Approximate values: calculated results with some random noise added.

The electron injection barrier shift obtained with approximate HSE06 with spin–orbit coupling for Ga-doped a-Ti0.50(Si,Ge)0.50/Si0.5Ge0.5 contact sample 3 (dopant on Si site 1, plane 3, coordination: 2 Ge + 2 Si) is about 0.1 eV.
Property: electron injection barrier shift; system: the C-for-Ge substitution at plane 2, site 5 (3 Ge + 1 Si coordination) in wide sample 9 of the a-Ti0.50(Si,Ge)0.50-on-Si0.5Ge0.5 contact; approximate HSE06 (VASP, unrelaxed) value: about 0.1 eV.
Here the electron injection barrier shift for the As dopant occupying Si site 1 in plane 1 of an amorphous Pt0.50Si0.50 contact to Si (2 Pt and 2 Si nearest neighbors, sample 2) is given by approximate r²SCAN (VASP, relaxed) as -0.15 eV.
The approximate r²SCAN (VASP, relaxed) result for the electron injection barrier shift of the Sn dopant occupying Si site 4 in plane 2 of an amorphous Ti0.50Si0.50 contact to Si (2 Ti and 4 Si nearest neighbors, sample 9) is about 0.13 eV.
The approximate HSE06 with spin–orbit coupling functional places the electron injection barrier shift for the Sn-on-Si defect in atomic layer 3 (site 4, next to 4 Si atoms) of the Si/amorphous Ti0.50Si0.50 junction, sample 15 at 0.0 eV.
Result for the In-on-Si defect in atomic layer 3 (site 1, next to 4 Si atoms) of the Si/amorphous Ti0.50Si0.50 junction, sample 3, approximate r²SCAN (VASP, relaxed, k points: 4, spin orbit: False) level, electron injection barrier shift: 0.33 eV.
With the approximate HSE06 (Ansatz, unrelaxed, k points: 2, spin: True) functional, the electron injection barrier shift for Ga for Si in plane 2 (site 4, with 2 Co and 3 Si as neighbours) at a contact of amorphous Co0.50Si0.50 on Si, sample 1 works out to 0.1 eV.
For P for Si in plane 3 (site 4, with 4 Si as neighbours) at a contact of amorphous Co0.50Si0.50 on Si, sample 2, we find the approximate HSE06 with spin–orbit coupling electron injection barrier shift to be about -0.75 eV.
This section concerns S for Ge in plane 1 (site 4, with 2 Ti, 2 Ge and 1 Si as neighbours) at a contact of amorphous Ti0.33(Si,Ge)0.67 on Si0.5Ge0.5, sample 2, whose electron injection barrier shift in approximate r²SCAN (VASP, relaxed) is about -0.29 eV.
According to approximate HSE06 with spin–orbit coupling, the electron injection barrier shift for B for Si in plane 1 (site 2, with 2 Ti and 3 Si as neighbours) at a contact of amorphous Ti0.50Si0.50 on Si, sample 16 equals about -0.1 eV.
Approximate HSE06 (Ansatz, unrelaxed, k points: 2) puts the electron injection barrier shift for the P dopant occupying Si site 1 in plane 1 of an amorphous Co0.50Si0.50 contact to Si (1 Co and 3 Si nearest neighbors, sample 2) at about -0.42 eV.
The entry for the Ge-site In impurity in the amorphous overlayer of the Ti0.50(Si,Ge)0.50/Si0.5Ge0.5 contact (wide sample #3, site #17, neighbors Ti ×5, Ge ×1, Si ×3) records the approximate HSE06 with spin–orbit coupling electron injection barrier shift as 0.06 eV.
Question: For the a-Ti0.50Si0.50/Si contact with Si-site Sn in the film (wide sample #10, site #10, neighbors 4 × Ti, 3 × Si), what is the electron injection barrier shift in approximate HSE06 with spin–orbit coupling? Answer: about -0.04 eV.
As for the As dopant occupying Si site 1 in plane 2 of an amorphous Ti0.50Si0.50 contact to Si (1 Ti and 4 Si nearest neighbors, sample 11), the electron injection barrier shift with approximate r²SCAN (VASP, unrelaxed) comes out at about -0.1 eV.
Within the approximate r²SCAN (Ansatz, unrelaxed) approximation, the electron injection barrier shift for P-doped a-Ti0.50(Si,Ge)0.50/Si0.5Ge0.5 contact sample 2 (dopant on Si site 1, plane 5, coordination: 2 Ge + 2 Si) takes the value -0.6 eV.
Applied to B for Si in plane 3 (site 2, with 4 Si as neighbours) at a contact of amorphous Ti0.50Si0.50 on Si, sample 10, approximate r²SCAN (VASP, relaxed) gives the electron injection barrier shift as 0.5 eV.
In the approximate r²SCAN (VASP, relaxed) description of the P-on-Si defect in atomic layer 3 (site 4, next to 4 Si atoms) of the Si/amorphous Ti0.50Si0.50 junction, sample 17, the electron injection barrier shift is -0.45 eV.
